Estimated by a model fitted to DFT

According to ML-estimated HSE06, the S_N-Zr_B pair in cubic BN (remark: shallow levels aren't counted) has a thermodynamic +1/0 level above the valence band of 3.94 eV.